Estimates, from a fitted model

Columns: ML-estimated band gap [electron volts]; ML-estimated volume per atom [Å³]; ML-estimated modulus of compression [GPa]
CsGeAsS₅ 2.6 27.9 17
NiO0.99Se0.01 3.7 9.14 190
La₂ZnO₄ 4.2 15.03 120
YBiTeSe₂ 0.40 29.4 41
Zn0.9In0.1S 3.3 20.4 73
Ag₂ZnSiTe₄ 1.6 29.0 43
Ba₃FeCNF₂ 0.9 21.1 50
Sn3SO6 [C2/c] 3.1 15.12 64
Mg₃H₂Cr₂O₁₀ 2.7 11.58 59
K₃Cd₃SnBr₁₃ 3.3 33.7 13
Ag₂ZnSn₀.₄Ge₀.₆S₄ 2.2 21.9 59
CsCaI₀.₀₃Br₂.₉₇ 6.5 36.9 17
Sn(IO₃)₂ 3.6 15.52 35
KSmSiS₄ 3.4 25.0 28
MnBr 3.1 24.3 23
K₁₀Cd₄Ge₄S₁₇ 3.1 26.4 25
InSnTe₃ 0.75 32.9 29
Sc(TlSe)₃ 1.0 28.0 26
ZnMg₀.₈₁Hg₃.₁₉Te₅ 0.60 32.1 41
CeRuO₄ 0.77 12.28 180
CeYb₀.₉₇Al₀.₀₃W₃O₁₂ 3.6 13.94 90
MgSb 0.73 27.2 42
TiSnS₃ 0.80 21.6 32
Cs₂BaGe₃S₈ 3.3 29.0 19
Rb₃Er₂Br₉ 5.0 35.0 15
Cs₃TbEu₃Cl₁₅ 3.1 30.8 18
Ba0.08Sr0.92TaO2N 2.1 13.19 180
Ba2As1.87Sb0.13S5 2.1 27.1 28
Bi₂MgS₄ 1.2 24.7 41
Na₇W₃S₃IO₂₁ 4.0 14.64 37
CuHg₂AlN₀.₁S₃.₉ 1.4 21.3 69
RbZn₂AlO₃Cl₂ 6.0 20.8 32